Estimates for ideal, clean interfaces

the VRh$_{3}$ (100) (Pm-3m)/Co$_{2}$MnSi (110) (Fm-3m) interface was studied in ML-r2SCAN+rVV10, where its interfacial work of separation equals 5 J m⁻².
the SiS$_{2}$ (110) (Ibam)/CuBr (110) (F-43m) interface was studied in ML-r2SCAN+rVV10, where its interfacial work of separation equals 0.2 J m⁻².
Within ML-r2SCAN+rVV10, Pm-3m NbIr3(100) on P-42m AgIn5Se8(001) (remark: this method failed a lab check: work of separation) is found to have an interfacial work of separation of 2.3 J m⁻².
the WSi$_{2}$ (110) (I4/mmm)/PdHg (110) (P4/mmm) interface was studied in ML-r2SCAN+rVV10, where its interfacial work of separation equals 2.8 J m⁻².
Within ML-r2SCAN+rVV10, the TaNi$_{3}$ (010) (Pmmn)/Hf$_{5}$Ge$_{3}$ (10-11) (P6$_{3}$/mcm) interface is found to have an interfacial work of separation of 4.3 J m⁻².
the AlN (11-20) (P6$_{3}$mc)/K$_{2}$Pt (110) (Fm-3m) interface was studied in ML-r2SCAN+rVV10, where its interfacial work of separation equals 0.8 J m⁻².
the La$_{2}$Sn$_{2}$O$_{7}$ (100) (Fd-3m)/RbBr (100) (Fm-3m) interface was studied in ML-r2SCAN+rVV10, where its interfacial work of separation equals 0.6 J m⁻².
Within ML-r2SCAN+rVV10, the InGaAs$_{2}$ (100) (P-4m2) [zincblende (110)]/Cu$_{2}$O (110) (Pn-3m) interface is found to have an interfacial work of separation of 1.4 J m⁻².
P63/mmc MnSb(10-10) on P-62m Pt2Ge(10-11) was studied in ML-r2SCAN+rVV10, where its interfacial work of separation equals 2.3 J m⁻².
Within ML-r2SCAN+rVV10, the W$_{5}$Si$_{3}$ (110) (I4/mcm)/La (100) (Fm-3m) interface is found to have an interfacial work of separation of 3 J m⁻².
Within ML-r2SCAN+rVV10, the TmMg (100) (Pm-3m)/SrWO$_{4}$ (001) (I4$_{1}$/a) interface (remark: this method failed a lab check: work of separation) is found to have an interfacial work of separation of 2.3 J m⁻².
the V$_{3}$Si (110) (Pm-3n)/Bi (01-12) (R-3m) interface was studied in ML-r2SCAN+rVV10, where its interfacial work of separation equals 2.7 J m⁻².